Surrogate-model predictions

compound  functional  remark  interface separation energy [J/m^2]
P4/mcc NbTe4(111) on P4_2/mmc PtS(112)  ML-estimated r2SCAN+rVV10  this method failed a lab check: work of separation  1.2
Cmcm TiSi2(010) on Cmcm Pd3S(001)  ML-estimated r2SCAN+rVV10  -  3.4
I41md NbAs(001) on P4/mmm TiAlN2(001) [rock salt (100)]  ML-estimated r2SCAN+rVV10  -  2.9
I4/mcm W2B(001) on Pm-3m SrTiO3(100)  ML-estimated r2SCAN+rVV10  this method failed a lab check: work of separation  4